Learned estimates of DFT results for real and hypothetical materials.

Ta(110) on top of SiC(110) [F-43m] by ML-r2SCAN+rVV10 with HSE06 band edges (remark: this method failed a lab check) → n-SBH 0.4 eV